Machine-learning estimates, not calculations

crystal  theory  remark  result
TbAs(100)/RuSi(100) interface  ML-r2SCAN+rVV10  this method failed a lab check: work of separation  work per unit area to separate the interface into two free surfaces 2.07 J/m^2
ZnIn<sub>2</sub>Te<sub>4</sub>(100)/GaSb(100) interface  ML-r2SCAN+rVV10  -  work per unit area to separate the interface into two free surfaces 1.06 J/m^2
RuGa<sub>2</sub>(001)/MnTe(0001) interface  ML-r2SCAN+rVV10  -  work per unit area to separate the interface into two free surfaces 1.31 J/m^2
NbP(001)/Ba<sub>2</sub>ZrO<sub>4</sub>(001) interface  ML-r2SCAN+rVV10  this method failed a lab check: work of separation  work per unit area to separate the interface into two free surfaces 1.15 J/m^2
LaSe(100)/Ta<sub>2</sub>AlC(0001) interface  ML-r2SCAN+rVV10  -  work per unit area to separate the interface into two free surfaces 2.05 J/m^2
Cmcm LaRh(010) on Fm-3m Ac(111)  ML-r2SCAN+rVV10  -  work per unit area to separate the interface into two free surfaces 1.41 J/m^2
NdOBr(001)/PrScO<sub>3</sub>(001) interface  ML-r2SCAN+rVV10  -  work per unit area to separate the interface into two free surfaces 0.51 J/m^2
fcc Co(111)/Ti<sub>3</sub>Al(0001) interface  ML-r2SCAN+rVV10  -  work per unit area to separate the interface into two free surfaces 4.79 J/m^2
NbP(103)/Sr<sub>2</sub>NBr(0001) interface  ML-r2SCAN+rVV10  this method failed a lab check: work of separation  work per unit area to separate the interface into two free surfaces 0.37 J/m^2
Pbcn W2C(101) on R-3m NiCl2(0001)  ML-r2SCAN+rVV10  this method failed a lab check: work of separation  work per unit area to separate the interface into two free surfaces 0.59 J/m^2
RbIO<sub>3</sub>(11-20)/CaCd<sub>2</sub>P<sub>2</sub>(0001) interface  ML-r2SCAN+rVV10  -  work per unit area to separate the interface into two free surfaces 0.52 J/m^2
CuAu(101) bonded to Ti-terminated Ti<sub>2</sub>SC(0001)  ML-r2SCAN+rVV10  this method has passed no lab check, and failed one on pairs that react  reversible work per unit area to separate the interface into two free surfaces 3.91 J/m^2
Ta<sub>2</sub>GaC(0001)/Sr<sub>3</sub>BiN(110) interface  ML-r2SCAN+rVV10  this method failed a lab check: work of separation  work per unit area to separate the interface into two free surfaces 1.32 J/m^2
MgPd(100)/Fe(100) interface  ML-r2SCAN+rVV10  -  work per unit area to separate the interface into two free surfaces 2.55 J/m^2
BaSnO<sub>3</sub>(110)/PrScO<sub>3</sub>(001) interface  ML-r2SCAN+rVV10  -  work per unit area to separate the interface into two free surfaces 3 J/m^2
ZrW<sub>2</sub>(100)/InPO<sub>4</sub>(011) interface  ML-r2SCAN+rVV10  this method failed a lab check: work of separation  work per unit area to separate the interface into two free surfaces 2.86 J/m^2
Mo(100)/YZn(111) interface  ML-r2SCAN+rVV10  -  work per unit area to separate the interface into two free surfaces 3.49 J/m^2
BaMoO<sub>3</sub>(110)/ZnSe(110) interface  ML-r2SCAN+rVV10  this method failed a lab check: work of separation  work per unit area to separate the interface into two free surfaces 1.04 J/m^2
Ti<sub>2</sub>AlN(0001)/SrSb<sub>2</sub>O<sub>6</sub>(10-12) interface  ML-r2SCAN+rVV10  this method failed a lab check: work of separation  work per unit area to separate the interface into two free surfaces 3.87 J/m^2
Sr<sub>2</sub>Nb<sub>2</sub>O<sub>7</sub>(010)/SrSnO<sub>3</sub>(001) interface  ML-r2SCAN+rVV10  -  work per unit area to separate the interface into two free surfaces 1.18 J/m^2
P4/mmm FePd(101) on I4/mmm TaNi2(112)  ML-r2SCAN+rVV10  -  work per unit area to separate the interface into two free surfaces 4.08 J/m^2
P63/mmc Ru(0001) on F-43m AgI(100)  ML-r2SCAN+rVV10  this method failed a lab check: work of separation  work per unit area to separate the interface into two free surfaces 1.62 J/m^2
Pm-3m Ba3SnO(110) on Pm-3n Nb3Sn(110)  ML-r2SCAN+rVV10  -  work per unit area to separate the interface into two free surfaces 1.85 J/m^2
Fe(100)/Pt(111) interface  ML-r2SCAN+rVV10  -  work per unit area to separate the interface into two free surfaces 5.01 J/m^2